Estimates, from a fitted model

The ML-estimated highest optical phonon frequency of IrMoLi2NF7 is close to 926 cm⁻¹.